Neural-network predictions for real and hypothetical materials

SiTi$_{2}$CO$_{2}$ (Immm, orthorhombic) was studied in ML-r2SCAN, where its estimated band gap equals 0.00 eV.
Within ML-r2SCAN with HSE06's shift, GeSiTe glass (atomic ratio Ge:Si:Te = 26:22:52) (remark: a learned potential made the glass; this method failed a lab check) is found to have an estimated Tauc gap of 0.73 eV.
Within ML-r2SCAN, Ce$_{3}$NiGe$_{3}$ (Cmcm, orthorhombic) is found to have a bulk modulus of 71 GPa.
MgGa$_{2}$S$_{2}$ (P3m1, trigonal) was studied in ML-r2SCAN+rVV10, where its formation energy equals -0.88 eV/atom.
ScMoN$_{2}$ (P6$_{3}$mc, hexagonal) was studied in ML-HSE06, where its estimated band gap equals 0.16 eV.
Within ML-r2SCAN, ZnAsS (P1, triclinic) is found to have a hole mass of 0.50 m_e.
Within ML-r2SCAN, W$_{6}$Ge$_{5}$O(332) surface (I4mm, tetragonal) is found to have a work function of 4.60 eV.
Within ML-r2SCAN+rVV10, the orthorhombic CoAsS(010)/tetragonal Ba$_{3}$TiS$_{5}$(001) interface (remark: this method failed a lab check) is found to have a work of separation of 0.82 J/m².
Within ML-r2SCAN, Nb5Si (C2/c) is found to have a formation energy of -0.23 eV/atom.
the cubic CsBr(110)/trigonal SrMg$_{2}$Bi$_{2}$(0001) heterojunction was studied in ML-r2SCAN+rVV10 with HSE06 band edges, where its valence offset (film less substrate) equals -4.07 eV.
Zn20W6ON24Te (P3) was studied in ML-r2SCAN, where its estimated band gap equals 2.15 eV.
Within ML-r2SCAN, AgReSe2Cl4 (P21/c) is found to have a hole mass of 3.4 m_e.
SrLa$_{2}$Mg$_{3}$Ru$_{2}$C$_{8}$ (Pm, monoclinic) was studied in ML-r2SCAN, where its plasma frequency equals 1.95 eV.
Interstitial H in NdGeTaO6 (P312) (in the growth that favours it most) was studied in ML-r2SCAN with HSE06 band edges (remark: further charges may be stable), where its formation energy with Fermi level in mid gap equals 0.17 eV.
Within ML-r2SCAN, Mg$_{3}$CuZn$_{2}$In$_{3}$ (P-62m, hexagonal) is found to have an estimated band gap of 0.00 eV.
Within ML-r2SCAN, the (010) surface of Sb2V2O7 (C2/m) (from the bulk band edges) is found to have an ionization potential of 4.53 eV.
Si–Y–Hf–O–N glass (16.2 at.% Si, 13.5 at.% Y, 7.9 at.% Hf, 50.6 at.% O and 11.9 at.% N) was studied in ML-r2SCAN (remark: a learned potential made the glass), where its static dielectric constant equals 13.2.
Within ML-r2SCAN+U, SrMnF$_{6}$(10-10) surface (R-3m, rhombohedral) (from the bulk band edges) is found to have an ionization potential of 9.79 eV.
Within ML-r2SCAN, Ga5As3S3 (Pmm2) is found to have a bulk modulus of 49.3 GPa.
MgIn$_{4}$Se$_{3}$ (Immm, orthorhombic) was studied in ML-r2SCAN, where its estimated band gap equals 0.00 eV.
Within ML-r2SCAN+rVV10, Rb$_{3}$Sc$_{8}$S$_{12}$(401) surface (C2/m, monoclinic) is found to have a work function of 2.79 eV.
ZnMnO$_{3}$ (R-3, rhombohedral) was studied in ML-r2SCAN, where its bulk modulus equals 194 GPa.
the defect chalcopyrite ZnIn$_{2}$Se$_{4}$(100)/orthorhombic SrHfO$_{3}$(010) heterojunction, coincidence cell 2 was studied in ML-r2SCAN+rVV10 with HSE06 band edges, where its valence offset (film less substrate) equals -0.12 eV.
Ba$_{2}$Au$_{7}$Al$_{12}$(12-31) surface (P-6, hexagonal) was studied in ML-r2SCAN, where its surface energy equals 0.99 J/m2.